Rough figures, taken from calculations and perturbed at random

formula; system; method; remark; result
wurtzite BeO; Sc_Be-V_Be pair [-1]; approximate HSE06; -; long-range migration barrier (within the (0 0 1) plane) 2.5 eV
AlN; interstitial Cr atoms in the 0 charge state, wurtzite; approximate HSE06; "At the highest saddle the closed shell isn't the lowest electronic state; If the spin changes on the way, to 4 unpaired electrons, the barrier in r2SCAN could be as low as 1.31 eV; If the spin changes on the way, to 4 unpaired electrons, the barrier in HSE06 could be as low as 1.23 eV; If the spin changes on the way, to 2 unpaired electrons, the barrier in r2SCAN in the smaller cell could be as low as 1.58 eV"; energy barrier for diffusion (excluding formation) (within the (0 0 1) plane) 2.7 eV